# Output of a DFT surrogate for real and hypothetical materials (not calculations)

a-Al21Sn11Sb27S41 was studied in ML-DFT (r2SCAN) (remark: a learned potential made the glass), where its static k value equals 21.2.
Within ML-DFT (r2SCAN), a-(ZrO2)0.94(MgO)0.06 (remark: a learned potential made the glass) is found to have a static k value of 23.8.
Within ML-DFT (r2SCAN), a-P0.64Mg0.36O1.425N0.356 (remark: a learned potential made the glass) is found to have a static k value of 6.52.
Within ML-DFT (r2SCAN), a-Hf0.46Al0.33La0.21O1.073N0.438 (remark: a learned potential made the glass) is found to have a static k value of 18.9.
Within ML-DFT (r2SCAN), a-(TeO2)0.837(Al2O3)0.163 (remark: a learned potential made the glass) is found to have a static k value of 15.4.
Within ML-DFT (r2SCAN), amorphous Hf53Mg47 oxynitride with 41% N (remark: a learned potential made the glass) is found to have a static k value of 18.2.
amorphous As46Ge23Se31 was studied in ML-DFT (r2SCAN) (remark: a learned potential made the glass), where its static k value equals 13.8.
a-(GeO2)0.831(Nb2O5)0.124(TiO2)0.045 was studied in ML-DFT (r2SCAN) (remark: a learned potential made the glass), where its static k value equals 8.0.
a-Si0.68Y0.28Mg0.04O1.108N0.475 was studied in ML-DFT (r2SCAN) (remark: a learned potential made the glass), where its static k value equals 9.8.
a-(In2O3)0.424(Ga2O3)0.271(SnO2)0.305 was studied in ML-DFT (r2SCAN) (remark: a learned potential made the glass), where its static k value equals 14.6.
Within ML-DFT (r2SCAN), amorphous Si0.9W0.06Ba0.04Ox (remark: a learned potential made the glass) is found to have a static k value of 4.50.
a-(Al2O3)0.35(HfO2)0.292(ZrO2)0.248(La2O3)0.109 was studied in ML-DFT (r2SCAN) (remark: a learned potential made the glass), where its static k value equals 16.0.